amorphous SiO2/HfO2 with an oxide layer of 50% Na and 50% Sc, at 10.9×10¹⁴ cations/cm² was studied in ML-r²SCAN (remark: a learned potential made the glass; this method failed a lab check; the HfO2 is largely crystalline), where its ΔVth equals -0.969 V. Within ML-r²SCAN, the amorphous SiO2/HfO2 interface modified by an oxide layer of 75 at.% Ga and 25 at.% Sr on a cation basis (remark: a learned potential made the glass; this method failed a lab check; the HfO2 is largely crystalline) is found to have a ΔVth of -0.316 V. the amorphous SiO2/HfO2 interface modified by an oxide layer of 75 at.% Rb and 25 at.% Y on a cation basis was studied in ML-r²SCAN (remark: a learned potential made the glass; this method failed a lab check; the HfO2 is largely crystalline), where its ΔVth equals -1.736 V. amorphous SiO2/HfO2 with an oxide layer of 75% B and 25% Po was studied in ML-r²SCAN (remark: a learned potential made the glass; this method failed a lab check; the HfO2 is largely crystalline), where its ΔVth equals -0.756 V. the amorphous SiO2/HfO2 interface modified by an oxide layer of 50 at.% Mg and 50 at.% Zr on a cation basis was studied in ML-r²SCAN (remark: a learned potential made the glass; this method failed a lab check; the HfO2 is largely crystalline), where its ΔVth equals -0.186 V. amorphous SiO2/HfO2 with an oxide layer of 75% Ti and 25% Ho was studied in ML-r²SCAN (remark: a learned potential made the glass; this method failed a lab check; the HfO2 is largely crystalline), where its ΔVth equals -0.111 V. the amorphous SiO2/HfO2 interface modified by an oxide layer of 50 at.% C and 50 at.% Ta on a cation basis was studied in ML-r²SCAN (remark: a learned potential made the glass; this method failed a lab check; the HfO2 is largely crystalline), where its ΔVth equals -0.405 V. Within ML-r²SCAN, the amorphous SiO2/HfO2 interface modified by an oxide layer of 75 at.% Cs and 25 at.% Ta on a cation basis (remark: a learned potential made the glass; this method failed a lab check; the HfO2 is largely crystalline) is found to have a ΔVth of -1.679 V. the amorphous SiO2/HfO2 interface modified by an oxide layer of 75 at.% Th and 25 at.% Sr on a cation basis was studied in ML-r²SCAN (remark: a learned potential made the glass; this method failed a lab check; the HfO2 is largely crystalline), where its ΔVth equals -0.614 V. Within ML-r²SCAN, the amorphous SiO2/HfO2 interface modified by an oxide layer of 50 at.% Lu and 50 at.% Y on a cation basis (remark: a learned potential made the glass; this method failed a lab check; the HfO2 is largely crystalline) is found to have a ΔVth of -0.312 V. amorphous SiO2/HfO2 with an oxide layer of 50% Sn and 50% Eu was studied in ML-r²SCAN (remark: a learned potential made the glass; this method failed a lab check; the HfO2 is largely crystalline), where its ΔVth equals -0.236 V. the amorphous SiO2/HfO2 interface modified by an oxide layer of 75 at.% Ho and 25 at.% Mg on a cation basis was studied in ML-r²SCAN (remark: a learned potential made the glass; this method failed a lab check; the HfO2 is largely crystalline), where its ΔVth equals -0.348 V. the amorphous SiO2/HfO2 interface modified by an oxide layer of 50 at.% Po and 50 at.% Th on a cation basis was studied in ML-r²SCAN (remark: a learned potential made the glass; this method failed a lab check; the HfO2 is largely crystalline), where its ΔVth equals -0.785 V. the amorphous SiO2/HfO2 interface modified by an oxide layer of 75 at.% Bi and 25 at.% La on a cation basis was studied in ML-r²SCAN (remark: a learned potential made the glass; this method failed a lab check; the HfO2 is largely crystalline), where its ΔVth equals -0.712 V. Within ML-r²SCAN, amorphous SiO2/HfO2 with an oxide layer of 75% Te and 25% Ca (remark: a learned potential made the glass; this method failed a lab check; the HfO2 is largely crystalline) is found to have a ΔVth of -0.814 V. Within ML-r²SCAN, the amorphous SiO2/HfO2 interface modified by an oxide layer of 75 at.% Ho and 25 at.% Gd on a cation basis (remark: a learned potential made the glass; this method failed a lab check; the HfO2 is largely crystalline) is found to have a ΔVth of -0.367 V.